# A fitted model's guesses for real and hypothetical materials

compound	symmetry	system	theory	remark	result
La$_{2}$O$_{3}$-Ta$_{2}$O$_{5}$-TiO$_{2}$ glass (molar ratio 33.1:24.4:42.5)	-	-	ML-r2SCAN with HSE06's shift	a learned potential made the glass; this method failed a lab check	predicted Tauc gap 4.6 eV
Si$_{5}$As$_{6}$O$_{25}$(001) surface	P1, no. 1	-	ML-r2SCAN	-	surface energy 1.0 J/m2
MgInO$_{2}$	Pnnm, no. 58	-	ML-r2SCAN	-	static dielectric constant 13
AcBr3	P2	Hf on Ac's site	ML-r2SCAN+rVV10 with HSE06 band edges	further charges may be stable	transition level above valence band (0/-1) 4.4 eV